Output of a DFT surrogate for materials that may not exist (not first-principles results).

As2Se2TiZr in #44 by ML-r2SCAN → compression modulus 102 GPa
39Y2O3-30.5Al2O3-30.5SiO2 glass (mol%) by an ML model of a learned potential → mass density (ρ) 3.98 g/cm^3
CuPd/amorphous silica by ML-r2SCAN (remark: a learned potential made the glass) → unrelaxed work of separation 0.43 J/m²
CsEuS2 in #166, (Eu_Cs + Cs_Eu) defect complex, charge: 0 by ML-r2SCAN+rVV10 → formation energy of a pair of neighbouring anti-site defects 1.36 eV